# Approximate values from a learned model for real and hypothetical materials (not simulated directly)

We ran ML-r2SCAN meta-GGA on a-Ga$_2$O$_3$-Al$_2$O$_3$-MgO (35.3 mol% Al$_2$O$_3$ and 27.6 mol% MgO, balance Ga$_2$O$_3$) (remark: a learned potential made the glass) and found that its ΔE$_{form}$ is -2.7 eV atom⁻¹.
We ran ML-r2SCAN meta-GGA on amorphous S oxynitride with 40% N (remark: a learned potential made the glass) and found that its ΔE$_{form}$ is -1.3 eV atom⁻¹.
When a-Al$_2$O$_3$-La$_2$O$_3$-SiO$_2$ (37.4 mol% SiO$_2$ and 19.5 mol% La$_2$O$_3$, balance Al$_2$O$_3$) is calculated with ML-r2SCAN meta-GGA (remark: a learned potential made the glass), the ΔE$_{form}$ is -3.3 eV atom⁻¹.
We ran ML-r2SCAN+D3 on a-As$_{0.2}$Te$_{0.8}$ (remark: a learned potential made the glass) and found that its ΔE$_{form}$ is 0.1 eV atom⁻¹.